| crystal | method | remark | ideal work of separation [J/m^2] |
|---|---|---|---|
| FeCo(110) (Pm-3m) on PdGa(111) (P2_13) | ML-r2SCAN+rVV10 | this method failed a lab check | 3.4 |